Please note that all values here are machine-learned estimates of the indicated method's results, not actual calculations or measurements. Some random noise has been added.

Entry for substitutional Ag adjacent to substitutional Y in diamond cubic Si: estimated HSE06 binding energy (positive if they attract) (between neutral defects) = 2.21 eV.
In this work, the complex binding energy for neutral pair from neutral constituents (positive if bound) for the Nb_{Ge}–F_{Ge} complex in germanium (Ge) at the estimated HSE06 level is 2.3 eV.
Question: For the defect in Si made by adding interstitial hafnium to the Sb4V cluster, what is the incremental binding energy (separate cluster and interstitial minus the combined complex, all neutral) in estimated HSE06? Answer: about 1.3 eV.
In estimated HSE06, the interstitial trapping energy associated with the niobium interstitial held at the N2V complex in silicon (Si) (remark: all defects neutral) is 2.2 eV.
Using estimated HSE06, we find that the neutral-interstitial binding energy for a vacancy with three Ga on neighbouring lattice sites in diamond cubic Si (Fd-3m, No. 227) with the Ta_i defect attached is about 2.08 eV.
According to estimated HSE06, the binding energy (isolated defects minus complex) for neutral defects for W_{Ge}–Mo_{i} in diamond-cubic germanium equals about 2.5 eV.
We consider the complex formed by an O interstitial and a Zr substitutional (Oᵢ–Zr_{Si}) in diamond cubic Si, for which the estimated HSE06 complex binding energy (neutral defects, energy released on pairing) is 1.1 eV.
We consider Zn at a substitutional site next to a Cr interstitial in Si-I, for which the estimated HSE06 binding energy (positive if bound) for neutral defects is 2.10 eV.
Checked the estimated HSE06 complex binding energy (neutral pair from neutral constituents, isolated defects minus complex) for the Br_{Ge}–Al_{Si} complex in zinc-blende SiGe (F-43m, atomically ordered alloy) and got 1.8 eV.
Here the neutral-interstitial binding energy for an interstitial tantalum atom attached to a vacancy whose nearest neighbours include three B in diamond-cubic Ge is given by estimated HSE06 as 5.35 eV.
Our estimated HSE06 estimate of the interstitial detachment energy (cost of moving the added interstitial far from the cluster, all species neutral) for interstitial sodium added to a complex of one vacancy and three As on adjoining lattice sites in diamond-cubic Ge (Fd-3m) is 1.6 eV.
The table lists the estimated HSE06 binding energy E_b for neutral pair from neutral constituents (> 0 is attractive) for Ta on Si's site next to interstitial W in diamond cubic Si (Fd-3m) as 1.9 eV.
For a tantalum interstitial complexed with a cobalt substitutional on germanium (Ta_{i}–Co_{Ge}) in zinc-blende Si0.5Ge0.5 (compositionally ordered alloy), we find the estimated HSE06 binding energy (positive if they attract) (between neutral defects) to be 2.6 eV.
